Ni(111) on TaC(001) (rock salt structure) by ML-r2SCAN+rVV10 (remark: this method failed a lab check) => work of separation 3.42 J m-2